Properties predicted by machine learning for real and hypothetical materials (not simulated directly):

ML-r²SCAN predicts that hexagonal Tb-Ag-Pb compound TbAgPb (P6_3mc) has a plasma frequency of 1.8 eV.
ML-r²SCAN gives orthorhombic Sr-Pt-Al compound Sr2Pt2Al (Ibam) a plasma frequency of 3.2 eV.
ML-r²SCAN predicts that rhombohedral Co8FeMoSi3 (R3) has a plasma frequency of 2.5 eV.
ML-r²SCAN predicts that hexagonal C5Ga5Ta5Ti3W2 (P-6m2) has a plasma frequency of 3.4 eV.
ML-r²SCAN gives hexagonal V3AgAl3Ge2 (vanadium silver aluminum germanide) (P-62m) a plasma frequency of 1.6 eV.
ML-r²SCAN predicts that monoclinic AgAs2Hf4MgZr2 (C2) has a plasma frequency of 2.5 eV.
ML-r²SCAN predicts that Gd2Cu2Tl (R3) has a plasma frequency of 2.6 eV.
ML-r2SCAN+rVV10 predicts that GaBiSbIrN2 (C2/m) has a plasma frequency of 3.1 eV.
ML-r²SCAN predicts that tetragonal Sr-Y-Pd compound SrY2Pd3 (P4/mmm) has a plasma frequency of 5.2 eV.
ML-r²SCAN predicts that hexagonal Dy-Pt-In compound DyPtIn (P-62m) has a plasma frequency of 3.8 eV.
ML-r2SCAN+rVV10 gives rhombohedral HgBiP (mercury bismuth phosphide) (R3m) a plasma frequency of 2.7 eV.
ML-r2SCAN+rVV10 predicts that monoclinic Au15Bi6Sb4Te2 (C2/m) has a plasma frequency of 4.2 eV.